- SrRhIrGa2 intermetallic (space group P1, no. 1): ML-r²SCAN Drude plasma frequency 2.06 eV
- Ag3Se2S2 (space group C2/m): ML-r²SCAN Drude plasma frequency 2.99 eV